Machine-learning estimates, not calculations

{"compound": "Fd-3m LaMg2(111) on Fm-3m ZrB12(111)", "method": "ML-estimated r2SCAN+rVV10", "work of separation [J m-2]": 4.6}
{"compound": "tetragonal SnO(001) on top of cubic GeTe(100)", "method": "ML-estimated r2SCAN+rVV10", "work of separation [J m-2]": 0.3}
{"compound": "tetragonal ZrAl3(001) on top of tetragonal TaNi2(001)", "method": "ML-estimated r2SCAN+rVV10", "work of separation [J m-2]": 4.4}
{"compound": "hexagonal Os(0001) on top of hexagonal V2AlC(0001)", "method": "ML-estimated r2SCAN+rVV10", "work of separation [J m-2]": 6.4}
{"compound": "tetragonal Hf5Te4(110) on top of cubic Ta(110)", "method": "ML-estimated r2SCAN+rVV10", "work of separation [J m-2]": 2.4}
{"compound": "cubic Be2C(111) on top of rhombohedral ScCl3(0001)", "method": "ML-estimated r2SCAN+rVV10", "work of separation [J m-2]": 0.3}
{"compound": "Cmcm ZrGe2(021) on R-3 BiI3(01-12)", "method": "ML-estimated r2SCAN+rVV10", "remark": "this method failed a lab check: work of separation", "work of separation [J m-2]": 0.5}
{"compound": "cubic TaC(100) on top of cubic HfIr3(100)", "method": "ML-estimated r2SCAN+rVV10", "work of separation [J m-2]": 4}